Estimates, from a fitted model

Table. ML-estimated bandgap [eV].
TiSCl: 1.42
lutetium praseodymium vanadium oxide Lu$_{0.12}$Pr$_{0.88}$VO$_4$: 3.35
Cd3Sb1.8As0.2: 0.22
Zn$_{0.96}$Cd$_{0.04}$RhAlS$_4$: 1.92
ZrNiTe3: 0.12
Mn2VS6: 1.00
iron copper oxide Fe$_{1.9}$Cu$_{0.1}$O$_3$: 2.20
Y2Se3: 2.22